ML estimates for real and hypothetical materials (not calculations)

[ML-r²SCAN] Mn9Nb5VCoP [P4/mmm] (remark: probably metallic, and in good metals electrons carry most of the heat): minimum lattice thermal conductivity = 1.14 W/(m K)